About these data: all values are estimated by a machine-learned model of the named method and are neither calculated nor measured. Some random noise has been added.

Based on ML-estimated HSE06, the defect-pair binding energy (all species neutral, positive for attraction) for a pair of adjacent defects in silicon comprising interstitial Na and N on a host lattice site is estimated at about 1.5 eV.
The table lists the ML-estimated HSE06 defect-pair binding energy (all species neutral, positive for attraction) for F substituting for Si and a single C atom replacing Si side by side in SiGe (F-43m) as 0.32 eV.
The table lists the ML-estimated r2SCAN dopant segregation energy for Sr (fcc) on Si(001) with a single S interstitial at the interface (remark: an idealized interface) as -6.2 eV.
System: C substituting for Si at the boundary between Si(111) and a film of TiB2 (remark: an idealized interface); functional: ML-estimated r2SCAN; interfacial segregation energy: -0.6 eV.
The short answer is that the ML-estimated r2SCAN+rVV10 impurity-modified work of separation for the Al(111)/MoSi2(001) (molybdenum disilicide structure) boundary decorated with Mg impurities at 6.1e14 cm⁻² (remark: this method has passed no lab check, and failed one on pairs that react) is 1.9 J/m2.
The relaxed work of adhesion that ML-estimated r2SCAN+rVV10 assigns to the Au(111)/rock salt-type SrO(001) junction incorporating 7.6 atoms/nm² of C (remark: this method failed a lab check: a work of adhesion's change between two substrates) is 0.5 J/m2.
Q: What is the ML-estimated r2SCAN dopant segregation energy (best interface site relative to the semiconductor interior, negative if the interface is preferred) for Zn at an interstitial site at the plane of contact between Ni3Ge and Si(111) (remark: an idealized interface)? A: -2.2 eV.
The ML-estimated r2SCAN number for the interface segregation energy (referenced to the dopant inside the semiconductor, negative if the best interface site attracts it) of the Y2Au/Si(001) heterointerface hosting Na at an interstitial site (remark: an idealized interface) is -1.3 eV.
Q: What is the ML-estimated HSE06 binding energy (drop in energy from two distant neutral defects to one neutral pair) for Au on the Ge sublattice with an extra Hf atom between lattice sites as its nearest neighbour in Ge? A: 1.7 eV.
In the ML-estimated HSE06 description of Bi at a site normally held by O immediately neighbouring In at a site normally held by Hf in HfO2 (P21/c), the binding energy (drop in energy from two distant neutral defects to one neutral pair) is 2.53 eV.
Property: segregation energy per atom (most stable interface position minus a position inside the semiconductor); system: the Pd_i defect at the junction of CaGe and Si(110) (remark: an idealized interface); ML-estimated r2SCAN value: -1.6 eV.
As for the H-on-P substitution paired with an extra Au atom between lattice sites at nearest-neighbour distance in GaP, the pair dissociation energy (energy needed to split the neutral pair into isolated neutral defects) with ML-estimated HSE06 comes out at about 3.0 eV.
ML-estimated HSE06 neutral-interstitial binding energy for a single H interstitial trapped by a monovacancy with two Sb substituted in its first shell in germanium: 2.2 eV.
Property: neutral-pair binding energy (positive when the pair is more stable than its separate neutral parts); system: one Si atom in place of a host O atom and a single Cu interstitial in adjacent positions in the β-Ga2O3 lattice; ML-estimated HSE06 value: about 0.9 eV.
Turning to the C_i defect at the interface of SiGe(001) with an overlayer of Cr (remark: an idealized interface), the ML-estimated r2SCAN best-site segregation energy amounts to about -2.7 eV.
For one Hf atom in an interstitial position at the boundary between SiGe(110) and a film of Lu (remark: an idealized interface), we find the ML-estimated r2SCAN segregation energy (final minus initial energy as the dopant leaves the semiconductor interior for the best interface site) to be -2.2 eV.
What does ML-estimated r2SCAN give for the interfacial dopant segregation energy of an extra Pt atom between lattice sites at the interface that Si(001) forms with ZrGe2 (remark: an idealized interface)? -1.8 eV.
